compound  space group  case  functional  remark  result
Al₄Lu₄O₉  P2₁/m, monoclinic  -  ML-r2SCAN+U  -  bulk modulus K 139 GPa
SiSnAs₂Au₂O₉  P312, trigonal  -  ML-r²SCAN  -  estimated bandgap 1.01 eV
GaSeBr  Pmn2₁, orthorhombic  (012) surface plane  ML-r2SCAN+rVV10  -  E_surf 0.33 J m-2
InMg₂LiS₄  P4/mmm, tetragonal  -  ML-r²SCAN  -  rigidity modulus 48.3 GPa
ScGe(111)/SrO₂(001)  -  -  ML-r2SCAN+rVV10  this method failed a lab check  work of interfacial separation 4.29 J m-2
CuBaBS₃  C2/m, monoclinic  -  ML-r²SCAN  -  bulk modulus K 32.3 GPa
C₁₂H₁₂ClN₃O₅  P1̄, triclinic  -  ML-r2SCAN+rVV10  -  estimated bandgap 2.28 eV
In0.375Al0.625As0.5Sb0.5/In0.0625Al0.25Ga0.6875Sb on In0.25Al0.75Sb(001)  -  -  ML-HSE06 + spin-orbit coupling  this method failed a lab check  conduction band offset ΔE_c (positive if lower in In₀.₃₇₅Al₀.₆₂₅As₀.₅Sb₀.₅) 0.04 eV